Estimated by a model fitted to DFT

At the ML-HSE06 level, magnesium in place of one zinc atom next to sodium on the indium site in InGaZnO4 in P2/m (an ordered alloy) (remark: shallow levels aren't counted) shows a transition level above valence band (+1/0) of 0.12 eV.

At the ML-predicted HSE06 level, Pd on Si's site next to interstitial Na in diamond cubic Si shows a binding energy (positive if they attract) (between neutral defects) of 0.86 eV.

At the estimated HSE06 level, the Ti vacancy beside a Ba_Ti substitution in rutile TiO2 in P42/mnm shows a binding energy for all-neutral constituents of -2.01 eV.

At the estimated HSE06 level, the P_Hf substitutional defect and a vacancy on the Zr sublattice on neighbouring sites in Hf0.5Zr0.5O2 in hafnia's polar orthorhombic form, with Hf and Zr in alternate (001) planes (remark: shallow levels aren't counted) shows a transition level for 0/-3 relative to the VBM of 1.67 eV.

According to ML-HSE06, a complex of a K atom at an interstitial site and a Li_i interstitial in quartz-type GeO2 (remark: shallow levels aren't counted) has a (+2/0) level measured from the valence band maximum of 3.85 eV.

According to ML-r2SCAN, vacancy-assisted Cu on N sites (with V_N) in TiN (rock-salt) has a hopping barrier for long-range diffusion of 4.18 eV.

At the estimated HSE06 level, substitutional Cu on the Hf sublattice paired with Mg in place of one Hf atom in monoclinic HfO2 in P21/c (remark: shallow levels aren't counted) shows a -1/-2 charge-state transition energy above the VBM of 1.76 eV.

According to estimated r2SCAN meta-GGA, vanadium interstitial migration in monoclinic O2Zr (+3 charge state) has a migration barrier of 2.33 eV.

At the surrogate HSE06 level, the +3 state of La_int in BN (hexagonal) shows a migration energy of 0.98 eV.

At the surrogate HSE06 level, tantalum on the lanthanum site beside a Hf_La substitution in hexagonal La2O3 shows a fixed-charge binding energy (q = -2) of 0.47 eV.

At the surrogate r2SCAN level, interstitial arsenic diffusion in GaP in F-43m (zinc-blende, charge -1) shows a migration enthalpy of 0.82 eV.

At the ML-predicted HSE06 level, interstitially diffusing N with charge -1 in SiC (3C) shows a kinetic barrier to long-range diffusion of 2.42 eV.

At the ML-predicted HSE06 level, C substituting for Ce immediately neighbouring the Cl interstitial in fluorite CeO2 (remark: shallow levels aren't counted) shows a thermodynamic +4/+3 level above the valence band of 0.26 eV.

According to estimated HSE06, the Sn_C-K_i pair in diamond (remark: shallow levels aren't counted) has a +1/-1 ionization level above the VBM of 5.12 eV.

At the ML-estimated HSE06 level, the As_N-Be_Al pair in wurtzite AlN (remark: shallow levels aren't counted) shows a CBM-referenced depth of ε(+3/+2) of 4.96 eV.

At the estimated HSE06 level, a nearest-neighbor pair of a chlorine atom at an interstitial site and substitutional nitrogen on the arsenic sublattice in zinc-blende AlAs in F-43m shows a binding energy (positive if they attract) (N_As(0) + Cl_i(-1) → N_As–Cl_i(-1)) of 0.67 eV.

At the ML-estimated HSE06 level, the Bi_Ge-Mn_i complex in diamond-cubic Ge in Fd-3m shows a neutral binding energy of 0.25 eV.

According to ML-HSE06, a complex of gallium on the silicon site and a vacancy on the oxygen site in zircon-type HfSiO4 (remark: shallow levels aren't counted) has a location of ε(+2/+1) above the valence band edge of 0.43 eV.

According to ML-estimated HSE06, the nearest-neighbour pair of a single N atom replacing O and the Si vacancy in quartz (SiO2) in P3221 (remark: shallow levels aren't counted) has a 0/-1 level relative to the VBM of 3.77 eV.

At the ML-HSE06 level, a nearest-neighbor pair of O at a Se site and a C atom occupying a W site in 2H-WSe2 shows a binding energy (positive if they attract) (Fermi level at mid-gap) of 0.11 eV.

According to ML-predicted HSE06, C substituting for O next to interstitial Na in rutile SnO2 (remark: shallow levels aren't counted) has a +5/+3 ionization level above the VBM of 1.11 eV.

According to ML-estimated HSE06, a complex of P replacing an Al atom and an Al vacancy in alpha-Al2O3 has a binding energy (positive if they attract) (Fermi level at mid-gap) of 3.04 eV.

According to ML-predicted HSE06, a H_i interstitial beside C in place of one In atom in c-In2O3 (remark: shallow levels aren't counted) has a E(+2/+1) − E_VBM of 2.5 eV.

At the ML-HSE06 level, Se on the As sublattice paired with an interstitial Li atom at nearest-neighbour distance in zinc-blende GaAs in F-43m shows a binding energy of the complex formed via Se_As(+1) + Li_i(+1) → Se_As–Li_i(+2) of -0.42 eV.

According to estimated HSE06, the +4 state of Zr atom at an interstitial site in GaSb (zinc-blende) has a migration barrier of 1.75 eV.

At the ML-predicted HSE06 level, Sr_In with a neighbouring V_In carrying total charge -4 in InP in F-43m (zinc-blende) shows a migration barrier of 2.05 eV.

According to ML-predicted HSE06, the Li_i-Mn_i pair in wurtzite ZnO has a binding energy of the 0 complex of 0.27 eV.

According to ML-predicted HSE06, one Se atom in place of a host O atom adjacent to the Nb-on-Ga substitution in β-Ga2O3 (remark: shallow levels aren't counted) has an energy of the +4/+2 transition above the valence band top of 0.93 eV.

At the estimated HSE06 level, C at an interstitial site paired with Sb occupying one Ga site at nearest-neighbour distance in wurtzite GaN in P63mc shows a fixed-charge binding energy for Sb_Ga(+2) + C_i(0) → Sb_Ga–C_i(+2) of 0.07 eV.

At the ML-r2SCAN level, Y_Co–V_Co pair in Co in P63/mmc (hcp) shows a migration enthalpy of 1.33 eV.

According to estimated r2SCAN, I_C–V_C pair in rock-salt TiC has a rate-limiting migration barrier of 4.58 eV.

According to ML-estimated r2SCAN, Ru_N with a neighbouring V_N in ZrN (rock-salt) has a migration energy of 4.31 eV.